Provenance: each value below was estimated by a machine-learned model emulating the named method, and none was calculated or measured. Some random noise has been added.

In the surrogate HSE06 description of SiGe with an extra Ru atom between lattice sites sitting right next to one Ni atom in an interstitial position, the pair binding energy (energy of the isolated neutral defects minus that of the neutral pair) is 0.7 eV.
If surrogate HSE06 is used for one Al atom in an interstitial position paired with the In-on-Si substitution at nearest-neighbour distance in silicon, the resulting neutral complex binding energy is about 1.6 eV.
The attachment energy (one extra neutral interstitial joining a neutral cluster, positive if bound) that surrogate HSE06 assigns to a vacancy with one As on neighbouring lattice sites in Ge with an extra H atom between lattice sites attached is about 1.7 eV.
Surrogate HSE06 association energy (energy released on pairing, with all species neutral) for Zn substituting for Si and substitutional Ru on neighbouring sites in Si (Fd-3m): 0.6 eV.
With exchange and correlation described by surrogate HSE06, the pair binding energy (neutral charge states, negative if unbound) for the nearest-neighbour pair of the W_i defect and substitutional Al on the Ge site in SiGe is 1.4 eV.
The surrogate HSE06 result for the attachment energy (one extra neutral interstitial joining a neutral cluster, positive if bound) of the defect in germanium made by adding an extra Pd atom between lattice sites to a complex of one vacancy and two Si on adjoining lattice sites is about 4.0 eV.
With exchange and correlation described by surrogate HSE06, the neutral binding energy (referenced to the two isolated neutral defects, positive if pairing is favoured) for Nb substituting for Si adjacent to N at an interstitial site in SiGe (F-43m) is 2.3 eV.
Surrogate HSE06 puts the trapping energy (energy released when the neutral cluster binds one more neutral interstitial) for the defect in Si (Fd-3m) made by adding an interstitial Ta atom to a cluster of one Be substituted next to a vacancy at 3.50 eV.
For a system consisting of Re on the Ge sublattice and a single Pd atom replacing Si side by side in SiGe, ordered as zinc blende (the real alloy is random), the surrogate HSE06 pair stabilization energy (energy saved by combining two neutral defects into a neutral complex) is 0.4 eV.
In the case of H substituting for Ge adjacent to one Li atom in place of a host Ge atom in SiGe (F-43m), the neutral binding energy (referenced to the two isolated neutral defects, positive if pairing is favoured) from surrogate HSE06 is 2.3 eV.
[surrogate HSE06] The neutral complex binding energy for a defect pair in germanium with an interstitial H atom next to Sb at a site normally held by Ge is 0.4 eV.
Next is the Cu interstitial bound to a vacancy decorated with two Sb on adjacent substitutional sites in Ge, where surrogate HSE06 puts the incremental binding energy (separate cluster and interstitial minus the combined complex, all neutral) at 2.9 eV.
For reference, the surrogate HSE06 attachment energy (one extra neutral interstitial joining a neutral cluster, positive if bound) for a single vanadium interstitial added to a vacancy with two Sn on neighbouring lattice sites in germanium is 2.2 eV.
The short answer is that the surrogate HSE06 neutral-state binding energy for the nearest-neighbour configuration of interstitial Ni and N occupying one Si site in Si (Fd-3m) is 1.2 eV.
Method: surrogate HSE06; property: pair binding energy (neutral charge states, negative if unbound); structure: the 1NN complex of a single Fe interstitial with N occupying one Si site in SiGe, ordered as zinc blende (the real alloy is random); value: 2.0 eV.
In the case of SiGe, ordered as zinc blende (the real alloy is random) containing the Cr_Si substitutional defect and a single Be atom replacing Si as nearest neighbours (remark: all defects neutral), the defect-defect binding energy from surrogate HSE06 is about 0.14 eV.
Next is a vacancy decorated with two In and two Se on adjacent substitutional sites in silicon, where surrogate HSE06 puts the total binding energy (neutral cluster relative to all its separate neutral parts, positive if bound) at 8.3 eV.
